Machine-learning estimates, not calculations

[ML-estimated DFT-HSE06] m-zirconium dioxide, defect pair of a Sn dopant on a Zr site and a Li dopant on a Zr site: E_b for Li_Zr (q = 0) + Sn_Zr (q = 0) ⇌ (Li_Zr-Sn_Zr) (q = 0) (positive if bound) = 0.33 eV
[ML-predicted DFT-HSE06] CuAu-I ordered In0.5Ga0.5As (P-4m2, tetragonal), defect pair of a Na interstitial defect and a Mn dopant on a Ga site, ordered alloy structure: E_b for Mn_Ga (q = -1) + Na_i (q = +1) ⇌ (Mn_Ga-Na_i) (q = 0) (positive if bound) = 0.45 eV
[ML-DFT-HSE06] 4H-silicon carbide (P63mc, hexagonal), Ni diffusing interstitially, doubly positive: migration barrier = 2.33 eV
[surrogate DFT-HSE06] C (Fd-3m), O on C's site next to Ru on C's site (remark: shallow levels aren't counted): donor level (+/0) above E_v = 2.48 eV
[ML-predicted DFT-r2SCAN] fluorite-type calcium fluoride (Fm-3m, cubic), vacancy-mediated Sc diffusion on the Ca sublattice, singly negative: migration barrier = 2.5 eV
[estimated DFT-HSE06] o-hafnia (Pca21, orthorhombic), defect pair of a Ni interstitial defect and a Nb dopant on a Hf site (remark: shallow levels aren't counted): double acceptor level (-/2-) above E_v = 5.33 eV
[ML-DFT-HSE06] rhombohedral yttrium oxyfluoride (R-3m, rhombohedral), vacancy-mediated Hf diffusion on the Y sublattice, doubly negative: migration barrier = 3.3 eV
[ML-DFT-HSE06] wurtzite beryllia (P63mc, hexagonal), vacancy-mediated W diffusion on the Be sublattice, doubly negative: migration barrier = 2.52 eV
[ML-predicted DFT-HSE06] zinc-blende gallium(III) arsenide, defect pair of a Be dopant on a Ga site and a B dopant on a Ga site: E_b for B_Ga (q = 0) + Be_Ga (q = -1) ⇌ (B_Ga-Be_Ga) (q = -1) (positive if bound) = -0.07 eV
[ML-estimated DFT-HSE06] h-boron nitride (P63/mmc, hexagonal), defect pair of a W dopant on a B site and a Ga dopant on a B site: E_b for Ga_B (q = -1) + W_B (q = -1) ⇌ (Ga_B-W_B) (q = -2) (positive if bound) = 0.82 eV
[ML-estimated DFT-HSE06] theta-aluminum oxide, defect pair of a Cl interstitial defect and a Mn dopant on an Al site: E_b for Mn_Al (q = -1) + Cl_i (q = 0) ⇌ (Mn_Al-Cl_i) (q = -1) (positive if bound) = 0.73 eV
[ML-predicted DFT-HSE06] hexagonal gallium(III) nitride, defect pair of a Be interstitial defect and a W dopant on a Ga site: E_b for W_Ga (q = +2) + Be_i (q = +2) ⇌ (W_Ga-Be_i) (q = +4) (positive if bound) = -1.65 eV
[surrogate DFT-HSE06] sinoite (disilicon dinitride oxide), defect pair of a Cl interstitial defect and a Ti dopant on a Si site (remark: shallow levels aren't counted): acceptor level (0/-) below E_c = 4.08 eV
[ML-predicted DFT-HSE06] beta-silicon nitride, defect pair of a N vacancy and an Ag dopant on a Si site: E_b for Ag_Si (q = -3) + V_N (q = 0) ⇌ (Ag_Si-V_N) (q = -3) (positive if bound) = 2.54 eV
[ML-DFT-HSE06] zinc-blende InP (F-43m), Li on In's site next to interstitial Ni: E_b for Li_In (q = -1) + Ni_i (q = +1) ⇌ (Li_In-Ni_i) (q = 0) (positive if bound) = 1.91 eV
[ML-predicted DFT-HSE06] β-gallium(III) oxide, defect pair of a N dopant on an O site and an Al dopant on a Ga site (remark: shallow levels aren't counted): acceptor level (0/-) above E_v = 2.51 eV
[ML-DFT-HSE06] cubic yttria (Ia-3, cubic), defect pair of a Mo dopant on an Y site and a Ca dopant on an Y site (remark: shallow levels aren't counted): donor level (+/0) above E_v = 2.82 eV
[ML-predicted DFT-HSE06] rutile germania (P42/mnm, tetragonal), defect pair of a Hf dopant on a Ge site and a Ba dopant on a Ge site (remark: shallow levels aren't counted): acceptor level (0/-) above E_v = 1.46 eV
[ML-DFT-HSE06] monoclinic ordered Hf0.5Zr0.5O2 (Pc, monoclinic), defect pair of a Cr interstitial defect and a Zr vacancy, ordered alloy structure (remark: shallow levels aren't counted): double acceptor level (-/2-) below E_c = 2.34 eV
[estimated DFT-HSE06] zinc-blende Si0.5Ge0.5, defect pair of a Na interstitial defect and an As dopant on a Si site, ordered alloy structure: E_b for As_Si (q = +1) + Na_i (q = +1) ⇌ (As_Si-Na_i) (q = +2) (positive if bound) = -0.34 eV
[estimated DFT-HSE06] ceria (cerium dioxide), defect pair of a Ce vacancy and a Sn dopant on a Ce site: E_b for Sn_Ce (q = 0) + V_Ce (q = -4) ⇌ (Sn_Ce-V_Ce) (q = -4) (positive if bound) = 0.51 eV
[ML-DFT-r2SCAN] ordered crystalline IGZO (P2/m, monoclinic), H diffusing interstitially, singly negative: migration barrier = 0.89 eV
[ML-DFT-r2SCAN] rhombohedral LAO (R-3c, rhombohedral), Mn diffusing interstitially, triply positive: migration barrier = 1.76 eV
[estimated DFT-HSE06] α-quartz silicon dioxide, defect pair of a S dopant on an O site and a Be dopant on a Si site (remark: shallow levels aren't counted): triple donor level (3+/2+) above E_v = 0.65 eV